| Compound | Method | Interface energy [J/m²] |
|---|---|---|
| TiIr3–GaN(000-1) interface | ML-r²SCAN | 1.59 |
| GdSi–Ge(111) interface | ML-r²SCAN | -0.09 |
| Ru2B3 on 3C-SiC(110) | ML-r²SCAN | 2.21 |
| V on Cd2SeTe(110) | ML-r²SCAN | 0.48 |
| NbN–c-BN(110) interface | ML-r²SCAN | 2.69 |
| Pd5B2–Si(110) interface, with In segregated at the interface | ML-r²SCAN | 0.07 |
| LaIr2–H-terminated diamond(111) interface | ML-r²SCAN | 0.39 |
| NiSb2–GaSb(110) interface | ML-r²SCAN | 0.72 |
| Pd2Ga–SiGe(110) interface | ML-r²SCAN | 0.48 |
| PtSb–GaN(0001) interface | ML-r²SCAN | 1.40 |
| TiCu2Al–Si(111) interface, with Sb segregated at the interface | ML-r²SCAN | 0.87 |
| FePt3 on Si(001) | ML-r²SCAN | -1.43 |
| Tm on AlSb(001) | ML-r²SCAN | -1.59 |
| NbN–InAs(110) interface | ML-r²SCAN | 0.69 |
| HfB2 on ZnS(001) | ML-r²SCAN | 0.90 |
| HfGa2 on diamond(001) | ML-r²SCAN | 3.75 |